The numbers that follow are not calculations or measurements: all are machine-learned estimates of what the specified method would give. Some random noise has been added.

Our surrogate HSE06 estimate of the binding energy (positive if they attract) (between neutral defects) for a W-site vacancy complexed with an Y-for-W substitution in tungstenite (tungsten disulphide) (P6₃/mmc) is 0.05 eV.
In the case of FeB-type TiB(101) covered first with hydrogen at 2/3 monolayer coverage and then with Cr(110) (remark: this method has passed no lab check, and failed one on pairs that react), the work of separation from surrogate r2SCAN+rVV10 is about 2.2 J/m2.
Note on the Cu–O complex (Cu<sub>i</sub>–O<sub>i</sub>) in tetragonal GeO<sub>2</sub>: binding energy E<sub>b</sub> for neutral defects (positive if bound) with surrogate HSE06 is 2.3 eV.
The relaxed film-substrate work of separation obtained with surrogate r²SCAN for the CoAl(110)/ZrO2(-111) (baddeleyite type) stack with 4.5e14 carbon atoms per square centimetre between the layers (remark: not checked against measurements) is 0.8 J/m2.
The surrogate r²SCAN prediction for the segregation energy (final minus initial energy as the dopant leaves the semiconductor interior for the best interface site) of an extra titanium atom between lattice sites at the boundary between Si(110) and a film of Au2Ga (relaxed from COD 1510410) (remark: an idealized interface) is -1.4 eV.
For the ($\mathrm{O_{Si}}$–$\mathrm{W_{Si}}$) defect complex in Si, the pairing energy (neutral defects, isolated defects minus complex) at the surrogate HSE06 level of theory is about 3.0 eV.
Our surrogate HSE06 estimate of the binding energy (positive if they attract) (between neutral defects) for N_Sb–S_Sb in GaSb-I is 1.0 eV.
The segregation energy (best interface site versus semiconductor bulk, negative values favour pile-up) for substitutional boron at the interface of Os on SiGe(001) (remark: an idealized interface), according to surrogate r²SCAN, is -1.32 eV.
Surrogate HSE06 complex binding energy for neutral pair from neutral constituents (isolated defects minus complex) for B at an interstitial site adjacent to an Al atom occupying a Si lattice site in zinc blende Si0.5Ge0.5 (ordered alloy structure): 1.9 eV.
Surrogate HSE06 puts the complex binding energy (neutral defects, positive if bound) for the complex formed by substitutional In and a Ru interstitial in diamond cubic silicon (Fd-3m, no. 227) at 1.2 eV.
The entry for the Y_{Ge}–S_{i} pair in zincblende GeSi (alloy with ordered site occupancy) records the surrogate HSE06 pair binding energy for neutral defects (positive = bound) as 2.38 eV.
Checked the surrogate HSE06 binding energy of the complex (positive if bound) for neutral pair from neutral constituents for a N_{Se}-Mn_{i} pair in ZnSe and got 2.74 eV.
We consider the vacancy-dopant cluster CV in diamond-cubic Ge after capturing the N_i defect, for which the surrogate HSE06 incremental binding energy (separate cluster and interstitial minus the combined complex, all neutral) is about 3.33 eV.
We consider interstitial nitrogen sitting between the a-ErLaO3 film and the Si(001) surface (remark: an idealized interface; a learned potential made the glass), for which the surrogate r²SCAN interfacial segregation energy (energy at the preferred interface site, taking the semiconductor interior as zero) is about -1.9 eV.
For a system consisting of substitutional lithium on the aluminum site adjacent to substitutional silicon on the oxygen site in corundum (aluminum oxide), the surrogate HSE06 binding energy (positive if they attract) (between neutral defects) is 4.4 eV.
Checked the surrogate HSE06 binding energy Eb for neutral pair from neutral constituents (positive if bound) for the W_i–Bi_Ge pair in zinc blende Si0.5Ge0.5 (F-43m, No. 216, compositionally ordered alloy) and got about -0.3 eV.
What does surrogate r²SCAN give for the work of separation (relaxed, with the impurity staying on whichever surface gives the lower energy) of Rh(111) in contact with antifluorite-type Li2O(111) across an interface containing oxygen at a dose of 6.2e14 cm^-2 (remark: not checked against measurements)? 0.4 J/m2.
The association energy for neutral defects (positive = bound) that surrogate HSE06 assigns to a pair made of a gold dopant on a gallium site and boron at an interstitial site in As1 Ga1 is about 2.6 eV.
